CdGe2S(11-20) (No. 160) by ML-r²SCAN+rVV10 -> surface energy 0.8 J/m2